Surrogate-model predictions

Al2O3 (C2/m), vacancy-mediated Ag diffusion, θ-phase, on Al's site, paired with a vacancy of Al, charge -5 | ML-estimated HSE06 | activation energy for migration 2.35 eV